ML estimates for known or invented materials

amorphous Hf0.79Ge0.21O2 | ML-r²SCAN+rVV10 (remark: a learned potential made the glass) | dens. 8.38 g/cc
monolayer HfSe2 on Mo(111) | ML-r²SCAN+rVV10 with HSE06 band edges (remark: this method failed a lab check) | electron Schottky barrier 0.21 eV
ordered Sn0.25Ge0.75I2 (Ccce, #68) | ML-r²SCAN+rVV10 | predicted energy band gap 1.83 eV
Ag3 Ca2 S6 Ta1 (C2/m, #12) | ML-hybrid DFT (HSE06) | high-frequency relative permittivity 7.74
Lu2ZrO5 (P-1), (01-1) surface, from the bulk band edges | ML-DFT (r2SCAN) | E_vac − E_VBM 6.48 eV
Cu1 Mg1 O4 V1 (Cmcm, #63), substitutional Fe on the Mg site (Fe_Mg), under the most favorable growth conditions for the defect | ML-r²SCAN with HSE06 band edges (remark: further charges may be stable) | defect formation energy at mid-gap 0.55 eV
amorphous ZrO2-SiO2-HfO2 (27 mol% SiO2 and 3 mol% HfO2, balance ZrO2) | ML-DFT (r2SCAN) (remark: a learned potential made the glass) | static dielectric constant ε_0 16.6
a-Al2O3/crystalline MoC interface, interfacial oxygen 7 nm⁻² | ML-DFT (r2SCAN) (remark: a learned potential made the glass; this method failed a lab check) | effective work function (EWF) 5.03 eV